Estimates, from a fitted model

Columns: ML-estimated formation enthalpy [eV/at.]; ML-estimated thermal conductivity [W/(m K)]; ML-estimated Debye temperature Θ_D [K]; ML-estimated highest phonon frequency [cm-1]
LuTiTe3IO9: -1.96 1.16 272 833
I8O23: -0.19 2.46 244 890
Mg3MnPt2O9 (#164): -1.89 5.0 468 676
B2Se3: -0.23 8.7 204 903
EuY6Ni3Ag12S19: -1.11 0.55 231 348
RbClO2F2: -1.09 0.70 178 922
CsSr0.92Ca0.08F3: -3.69 1.32 263 367
WSeO6: -1.40 3.98 311 1069